Surrogate-model predictions

{"compound": "monoclinic ZrO₂", "space_group": "No. 14", "system": "Niᵢ–Crᵢ center", "method": "ML-predicted HSE06 hybrid DFT", "pair binding energy (E_F at midgap, isolated defects minus complex) [eV]": 0.04}
{"compound": "ZnTe", "space_group": "F-43m", "system": "Y on Zn's site next to interstitial Ni", "method": "ML-estimated HSE06 hybrid DFT", "pair binding energy ((Y(Zn)-Niᵢ) (q = +2) formed from Y(Zn) (q = +1) + Niᵢ (q = +1), isolated defects minus complex) [eV]": -0.18}
{"compound": "tetragonal SrTiO₃", "space_group": "No. 140", "system": "Y(Sr)–Re(Sr) center", "method": "ML-HSE06 hybrid DFT", "pair binding energy ((Re(Sr)-Y(Sr)) (q = +1) formed from Re(Sr) (q = 0) + Y(Sr) (q = +1), isolated defects minus complex) [eV]": -0.05}
{"compound": "GaAs", "system": "P(As)–Cl(As) center", "method": "ML-predicted HSE06 hybrid DFT", "pair binding energy ((Cl(As)-P(As)) (q = +2) formed from Cl(As) (q = +2) + P(As) (q = 0), isolated defects minus complex) [eV]": 0.03}
{"compound": "tungstenite (WS₂)", "space_group": "No. 194", "system": "Hᵢ–Ti(W) center", "method": "ML-predicted HSE06 hybrid DFT", "pair binding energy (E_F at midgap, isolated defects minus complex) [eV]": 1.44}
{"compound": "InGaZnO4", "space_group": "P2/m", "system": "Mg on Ga's site next to P on O's site, an ordered alloy", "method": "ML-estimated HSE06 hybrid DFT", "pair binding energy ((Mg(Ga)-P(O)) (q = -1) formed from Mg(Ga) (q = -1) + P(O) (q = 0), isolated defects minus complex) [eV]": -0.12}
{"compound": "GaN", "system": "Fᵢ–La(Ga) center", "method": "ML-estimated HSE06 hybrid DFT", "pair binding energy ((La(Ga)-Fᵢ) (q = -1) formed from La(Ga) (q = 0) + Fᵢ (q = -1), isolated defects minus complex) [eV]": 0.73}
{"compound": "ZnSe", "system": "Hᵢ–Coᵢ center", "method": "ML-predicted HSE06 hybrid DFT", "pair binding energy ((Coᵢ-Hᵢ) (q = +2) formed from Coᵢ (q = +1) + Hᵢ (q = +1), isolated defects minus complex) [eV]": -0.14}